Rough figures, taken from calculations and perturbed at random

formula & system & functional & remark & E(-2/-3) − E_VBM [eV] \\
\hline
4H-SiC & nearest-neighbour pair of a vacant Si site and F at an interstitial site & approximate HSE06 & v_Si–F_i can rearrange into a lower defect & 2.61 \\